ML-r²SCAN predicts that Mg5Cu2Ga5 in C2/m has an estimated band gap of 0.00 eV.
ML-r²SCAN predicts that a-Ni74Pd26 (remark: a learned potential made the glass) has a gravimetric density of 9.92 g/cc.
ML-HSE06 gives the (110) surface of FeVO4 in I41/a (from the bulk band edges) an E_vac − E_VBM of 8.87 eV.
ML-r2SCAN+rVV10 predicts that a two-layer TaIrTe4 slab (remark: this method failed a lab check) has a work of separation of 0.353 J/m².
ML-r2SCAN+rVV10 gives the interface between Cu(001) and rhombohedral oxyfluoride-structured YOF(0001) (remark: this method failed a lab check) a work of separation of 0.48 J/m².
ML-r2SCAN+rVV10 gives Immm Ti3B4(001) on I4/mmm OsAl2(001) (remark: this method failed a lab check) a work of separation of 3.06 J/m².
ML-r2SCAN with HSE06 band edges predicts that nitrogen replacing oxygen (N(O)) in In2O(PO4) in P-1 (remark: further charges may be stable) has a donor level (+/0) above E_v of 0.73 eV.
ML-HSE06 predicts that Rb6U9Tl16Se8 in C2/m has an estimated band gap of 0.00 eV.
ML-r2SCAN+rVV10 predicts that the BeCdSn2As4(103) surface in I-42m has a γ_surf of 0.87 J/m².
an ML model of a learned potential gives amorphous As67Sr33 oxide a specific mass of 4.00 g/cc.
ML-r2SCAN with HSE06 band edges predicts that RhSn on 6H-SiC(000-1) (remark: this method failed a lab check) has a barrier height Φ_Bn of 1.13 eV.
ML-HSE06 predicts that titanium replacing tantalum (Ti(Ta)) in SrTaF7 in P21/m (remark: further charges may be stable) has a donor level (+/0) above E_v of 0.69 eV.
ML-r²SCAN gives Th3Ge2 in P4/mbm an average linear thermal expansivity at T = 300 K of 9.1 ppm/K.
ML-r2SCAN with HSE06 band edges predicts that Pt2Ga3 in contact with c-BN(001) (remark: this method failed a lab check) has a barrier height Φ_Bn of 3.25 eV.
an ML model of a dielectric-dependent hybrid+SOC gives Sr0.5Pb0.5Sn0.75Ti0.25O3/KTaO3 on LaAlO3(001) (remark: this method failed a lab check) a conduction-band offset (KTaO3 minus Sr0.5Pb0.5Sn0.75Ti0.25O3) of -1.09 eV.
ML-r2SCAN with HSE06 band edges gives zinc replacing titanium (Zn(Ti)) in TiC in P63mc (remark: further charges may be stable) an acceptor level (0/-) above E_v of 0.17 eV.